Task: estimate the ML-r2SCAN meta-GGA result for AlP₂ (space group Pna2₁, #33).
Answer: abs(dh) 0.45 pC/N

Task: estimate the ML-r2SCAN and PBEsol+U result for In₃AsSe₆ (space group Cm, #8).
Answer: abs(dh) 10.94 pC/N

Q: What does ML-r2SCAN+rVV10 and r2SCAN give for In₂GeTe (space group I4̄2d, #122)?
A: The abs(dh) is 0.05 pC/N.

Task: estimate the ML-r2SCAN meta-GGA result for LaMg₂PN₄ (space group I4̄2m, #121).
Answer: abs(dh) 0.03 pC/N

Q: What does ML-r2SCAN+rVV10 and r2SCAN give for MgInGaTeS₃ (space group P1, #1)?
A: The abs(dh) is 1.22 pC/N.

Q: What does ML-r2SCAN+rVV10 and r2SCAN give for HgIn₄As₄Se (space group R3m, #160)?
A: The abs(dh) is 0.41 pC/N.

Q: What does ML-r2SCAN+rVV10 and r2SCAN give for Tl4Te3Se3 (space group R3m)?
A: The abs(dh) is 16.51 pC/N.

Task: estimate the ML-r2SCAN and HSE06 result for GdY₇O₁₂ (space group I2₁2₁2₁, #24).
Answer: abs(dh) 0.04 pC/N

Q: What does ML-r2SCAN and HSE06 give for TaGa2SbRu2O12 (space group C2)?
A: The abs(dh) is 0.46 pC/N.

Q: What does ML-r2SCAN+rVV10 and r2SCAN give for GaGeSbS (space group P3m1, #156)?
A: The abs(dh) is 6.50 pC/N.

Q: What does ML-r2SCAN+rVV10 and r2SCAN give for BaAg₂ZrSe₄ (space group I222, #23)?
A: The abs(dh) is 0.00 pC/N.

Q: What does ML-r2SCAN meta-GGA give for Sc₂ZrO₅ (space group Cmc2₁, #36)?
A: The abs(dh) is 0.49 pC/N.

Q: What does ML-r2SCAN meta-GGA give for Ag₃Ge₅As₆ (space group I4̄3m, #217)?
A: The abs(dh) is 0.00 pC/N.

Task: estimate the ML-r2SCAN meta-GGA result for Li2AsPN4 (space group P1).
Answer: abs(dh) 0.86 pC/N

Task: estimate the ML-r2SCAN meta-GGA result for MgBi₂ZrO₆ (space group R3, #146).
Answer: abs(dh) 32.29 pC/N

Task: estimate the ML-r2SCAN meta-GGA result for La₂Mg₉P₁₂ (space group Pna2₁, #33).
Answer: abs(dh) 0.82 pC/N

Q: What does ML-r2SCAN meta-GGA give for Nb₄Co₅Bi₅ (space group I4̄, #82)?
A: The abs(dh) is 0.03 pC/N.

Task: estimate the ML-r2SCAN and PBEsol+U result for TlMgSb₃S₆ (space group P31c, #159).
Answer: abs(dh) 10.99 pC/N

Task: estimate the ML-r2SCAN+U and PBEsol+U result for Sr₄CoO₅ (space group P3m1, #156).
Answer: abs(dh) 2.50 pC/N

Task: estimate the ML-r2SCAN meta-GGA result for BeCdSn₂As₄ (space group I4̄, #82).
Answer: abs(dh) 0.01 pC/N

Task: estimate the ML-r2SCAN meta-GGA result for GaCoPAt₂Au (space group C2, #5).
Answer: abs(dh) 2.58 pC/N

Q: What does ML-r2SCAN+rVV10 and r2SCAN give for LaMgZnNbN4 (space group P31)?
A: The abs(dh) is 1.70 pC/N.

Task: estimate the ML-r2SCAN and HSE06 result for Mg₇MnIr₂O₁₂ (space group C2, #5).
Answer: abs(dh) 0.24 pC/N

Task: estimate the ML-r2SCAN+rVV10 and r2SCAN result for CdInYTeS₃ (space group P1, #1).
Answer: abs(dh) 2.99 pC/N

Q: What does ML-r2SCAN+rVV10 and r2SCAN give for Ca3In4Ag3Sb5As2 (space group P1)?
A: The abs(dh) is 2.16 pC/N.

Q: What does ML-r2SCAN+rVV10 and r2SCAN give for Ga₁₂As₃PS₁₂ (space group Pmn2₁, #31)?
A: The abs(dh) is 0.84 pC/N.

Q: What does ML-r2SCAN meta-GGA give for MgCdGe₂P₄ (space group I4̄, #82)?
A: The abs(dh) is 0.00 pC/N.

Q: What does ML-r2SCAN+rVV10 and r2SCAN give for MgAl₄S₇ (space group Pmn2₁, #31)?
A: The abs(dh) is 1.00 pC/N.

Task: estimate the ML-r2SCAN meta-GGA result for PbTiO₄ (space group I4₁md, #109).
Answer: abs(dh) 1.07 pC/N

Task: estimate the ML-r2SCAN+rVV10 and r2SCAN result for AgInTeS (space group I212121).
Answer: abs(dh) 0.08 pC/N

Q: What does ML-r2SCAN meta-GGA give for SrBr₂F₈ (space group I4̄, #82)?
A: The abs(dh) is 0.00 pC/N.

Task: estimate the ML-r2SCAN+U and HSE06 result for ordered Zn₀.₂Mg₀.₈O₂ (space group Pmm2, #25).
Answer: abs(dh) 0.56 pC/N